Estimated by a model fitted to DFT

Compound	Symmetry	Case	Theory	Remark	Result
4H-SiC	P63mc	Co on Si's site next to Co on Si's site	ML-estimated HSE06 hybrid DFT	shallow levels aren't counted	transition level above valence band (-2/-3) 2.47 eV
carbon (C)	Fd-3m, #227	defect pair of a substitutional beryllium atom and a substitutional beryllium atom (BeC–BeC)	ML-HSE06 hybrid DFT	shallow levels aren't counted	transition level above valence band (+1/0) 0.2 eV
zincblende Si0.5Ge0.5	-	defect pair of a gallium-for-silicon substitution and a selenium-for-germanium substitution (GaSi–SeGe), an ordered alloy	estimated HSE06 hybrid DFT	shallow levels aren't counted	transition level above valence band (+1/0) 1.04 eV
rutile tin dioxide	-	defect pair of a calcium-for-tin substitution and a gallium-for-oxygen substitution (CaSn–GaO)	surrogate HSE06 hybrid DFT	shallow levels aren't counted	transition level above valence band (+3/+1) 1.6 eV
alpha-Al2O3	R-3c	interstitial Cu next to interstitial Cu	estimated HSE06 hybrid DFT	shallow levels aren't counted	transition level above valence band (0/-2) 7.74 eV
ordered Hf0.5Zr0.5O2	Pc, #7	defect pair of a titanium-for-hafnium substitution and a beryllium interstitial defect (Ti_Hf–Be_i), an ordered alloy	ML-estimated HSE06 hybrid DFT	shallow levels aren't counted	transition level above valence band (+2/+1) 3.2 eV
B4 zinc oxide	-	defect pair of a lithium-for-zinc substitution and interstitial oxygen (Li_Zn–O_i)	ML-predicted HSE06 hybrid DFT	shallow levels aren't counted	transition level above valence band (0/-1) 1.38 eV
w-aluminum nitride	-	defect pair of a chlorine-for-nitrogen substitution and a sulfur-for-nitrogen substitution (ClN–SN)	surrogate HSE06 hybrid DFT	shallow levels aren't counted	transition level above valence band (+1/0) 5.23 eV
bromellite (beryllium oxide)	-	defect pair of a hafnium-for-beryllium substitution and a nickel interstitial defect (Hf_Be–Ni_i)	surrogate HSE06 hybrid DFT	shallow levels aren't counted	transition level above valence band (0/-1) 8.02 eV
β-Si3N4	P63/m	Zr on Si's site next to interstitial Na	ML-HSE06 hybrid DFT	shallow levels aren't counted	transition level above valence band (+1/0) 3.71 eV
rhombohedral lanthanum aluminate	-	defect pair of a nitrogen-for-oxygen substitution and a phosphorus-for-aluminum substitution (NO–PAl)	ML-predicted HSE06 hybrid DFT	shallow levels aren't counted	transition level above valence band (+3/+2) 0.99 eV
α-gallium nitride	-	defect pair of a calcium-for-gallium substitution and interstitial nitrogen (Ca_Ga–N_i)	ML-estimated HSE06 hybrid DFT	shallow levels aren't counted	transition level above valence band (0/-1) 2.48 eV
magnesium oxide (MgO)	Fm-3m, #225	defect pair of a scandium-for-magnesium substitution and a beryllium interstitial defect (Sc_Mg–Be_i)	surrogate HSE06 hybrid DFT	shallow levels aren't counted	transition level above valence band (+1/0) 6.04 eV
Si2N2O	Cmc21	C on N's site next to K on Si's site	ML-predicted HSE06 hybrid DFT	shallow levels aren't counted	transition level above valence band (+2/+1) 0.8 eV
cubic scandium oxide	Ia-3, #206	defect pair of an indium-for-scandium substitution and a chlorine interstitial defect (In_Sc–Cl_i)	ML-estimated HSE06 hybrid DFT	shallow levels aren't counted	transition level above valence band (0/-1) 3.87 eV
beta-gallium oxide	C2/m, #12	defect pair of a sodium-for-gallium substitution and a fluorine interstitial defect (Na_Ga–F_i)	ML-estimated HSE06 hybrid DFT	shallow levels aren't counted	transition level above valence band (-1/-2) 1.86 eV
m-hafnium oxide	-	defect pair of an arsenic-for-hafnium substitution and a magnesium-for-hafnium substitution (AsHf–MgHf)	estimated HSE06 hybrid DFT	shallow levels aren't counted	transition level above valence band (+1/-1) 1.28 eV
ZB gallium arsenide	-	defect pair of a selenium-for-arsenic substitution and a tin-for-gallium substitution (SeAs–SnGa)	ML-HSE06 hybrid DFT	shallow levels aren't counted	transition level above valence band (+2/0) 1.03 eV
diamond cubic silicon	-	defect pair of a substitutional phosphorus atom and a chromium interstitial defect (P_Si–Cr_i)	surrogate HSE06 hybrid DFT	shallow levels aren't counted	transition level above valence band (+2/+1) 0.57 eV
monoclinic ZrO2	P21/c	Ba on Zr's site next to Mg on Zr's site	ML-estimated HSE06 hybrid DFT	shallow levels aren't counted	transition level above valence band (0/-2) 1.4 eV
alpha-quartz silica	P3221, #154	defect pair of a sodium-for-silicon substitution and a zirconium-for-silicon substitution (NaSi–ZrSi)	estimated HSE06 hybrid DFT	shallow levels aren't counted	transition level above valence band (0/-1) 1.77 eV